Approximate values: calculated results with some random noise added.

With approximate HSE06, the segregation energy (from the interior of In0.5Ga0.5P) for arsenic substituted for phosphorus at the interface of In0.5Al0.5P grown on In0.5Ga0.5P(001) (incorporated dose: 1.55x10^14 at/cm2) is 0.0 eV.
Based on approximate HSE06, the segregation energy (from the interior of Si) for substitutional In on Ge or Si sites at the Si/Si0.75Ge0.25(001) heterointerface (incorporated dose: 1.66x10^14 at/cm2) (remark: the alloy is an ordered stand-in) is estimated at about -0.13 eV.
The approximate HSE06 result for the segregation energy (from the interior of Ge) of the Si0.5Ge0.5/Ge(001) heterojunction with Na incorporated interstitially at the interface (incorporated dose: 1.55x10^14 at/cm2) (remark: the alloy is an ordered stand-in) is 0.02 eV.
Turning to S_Ge or S_Si at the Ge/Si(001) interface (incorporated dose: 1.69x10^14 at/cm2), the approximate r²SCAN segregation energy (from the interior of Ge) amounts to -0.1 eV.
Going by approximate HSE06, the segregation energy (from the interior of GaAs) for phosphorus substituted for arsenic at the interface of Al0.5Ga0.5As grown on GaAs(001) (incorporated dose: 1.56x10^14 at/cm2) should be about 0.02 eV.
